Neural-network predictions.

Q: What does ML-r²SCAN give for C₄TaTi₃ (Pm-3m, #221)?
A: The ρ(300 K) is 14 micro-ohm cm.